ML-optB86b-vdW gives Pb₂PAs (P-3m1, No. 164) a predicted band gap of 0.0 eV.
ML-hybrid DFT (HSE06) predicts that a neutral oxygen monovacancy (V_O) in Al₄Ge₃O₁₂ (C2/c, No. 15) (O-rich limit) has a formation energy of 4.6 eV.
ML-r2SCAN+rVV10 predicts that Hf₂SnO₆ (Pbcn, No. 60) has a predicted band gap of 4.4 eV.
ML-hybrid DFT (HSE06) gives CuNpTe₂ (P2₁/c, No. 14) a formation energy of -1.0 eV per atom.